Estimates for ideal, clean interfaces

* 4H silicon carbide (10-10) on CsCuO(010) (Cmcm): estimated r²SCAN+rVV10 work of separation per unit area 0.8 J/m²
* Cmcm SnSe(010) on R-3m TlBiS2(0001): estimated r²SCAN+rVV10 work of separation per unit area 0.3 J/m²
* TiRu(100) (Pm-3m) on RbTbSe<sub>2</sub>(0001) (R-3m): estimated r²SCAN+rVV10 (remark: this method failed a lab check: work of separation) work of separation per unit area 0.6 J/m²
* LaMg(110) (Pm-3m) on zinc indium selenide (100) (I-4): estimated r²SCAN+rVV10 (remark: this method failed a lab check: work of separation) work of separation per unit area 1.6 J/m²
* I-42d ZnGeP2(110) on Fm-3m Cs2TeCl6(110): estimated r²SCAN+rVV10 work of separation per unit area 0.3 J/m²
* Co<sub>2</sub>FeAl(110) (Fm-3m) on nickel(110) (Fm-3m): estimated r²SCAN+rVV10 work of separation per unit area 4.1 J/m²
* sodium selenide (110) (Fm-3m) on potassium selenide (110) (Fm-3m): estimated r²SCAN+rVV10 work of separation per unit area 0.4 J/m²
* Pm-3m ZrRu(110) on Pm-3m RuAl(100): estimated r²SCAN+rVV10 work of separation per unit area 4.9 J/m²
* Cs<sub>2</sub>PtC<sub>2</sub>(11-20) (P-3m1) on disilicon dinitride oxide (110) (Cmc2<sub>1</sub>): estimated r²SCAN+rVV10 work of separation per unit area 1.4 J/m²
* LaMg<sub>2</sub>(100) (Fd-3m) on silver subfluoride (01-11) (P-3m1): estimated r²SCAN+rVV10 work of separation per unit area 3.2 J/m²
* I41/amd YSi2(103) on P63/mmc Mg(0001): estimated r²SCAN+rVV10 work of separation per unit area 1.4 J/m²
* aluminum arsenide (100) (F-43m) on InGaN<sub>2</sub>(010) (Pmc2<sub>1</sub>) [wurtzite (10-10)]: estimated r²SCAN+rVV10 work of separation per unit area 2.3 J/m²
* Co<sub>2</sub>AlSi<sub>2</sub>(0001) (P-3m1) on osmium diantimonide (010) (Pnnm): estimated r²SCAN+rVV10 (remark: this method failed a lab check: work of separation) work of separation per unit area 1.8 J/m²
* barium hexafluorostannate (11-20) (R-3) on chromia(0001) (R-3c): estimated r²SCAN+rVV10 work of separation per unit area 0.5 J/m²
* Fm-3m MgO(100) on Fm-3m K2PtCl6(100): estimated r²SCAN+rVV10 work of separation per unit area 0.2 J/m²
* chromium dioxide (110) (P4<sub>2</sub>/mnm) on Zr<sub>3</sub>AlN(021) (Cmcm): estimated r²SCAN+rVV10 work of separation per unit area 4.5 J/m²